- PdSbSe [P2_1/m]: ML-r2SCAN isochoric specific heat at 298 K 0.236 J/(g K)
- gold monosulfide [C2/c]: ML-r2SCAN isochoric specific heat at 298 K 0.195 J/(g K)
- RbSc(CO3)2 [C2/c]: ML-r2SCAN isochoric specific heat at 298 K 0.629 J/(g K)
- Cd2Ge3O8 [P4332]: ML-r2SCAN isochoric specific heat at 298 K 0.415 J/(g K)
- Sc4Ag4SnGe3S13 [Imma]: ML-r2SCAN isochoric specific heat at 298 K 0.424 J/(g K)
- Ta3VO8 [C2/m]: ML-r2SCAN isochoric specific heat at 298 K 0.314 J/(g K)
- Hf18Zr12Al7C22 [P63/mmc]: ML-r2SCAN isochoric specific heat at 298 K 0.246 J/(g K)
- Zn2Si3O8 [C2/m]: ML-r2SCAN isochoric specific heat at 298 K 0.612 J/(g K)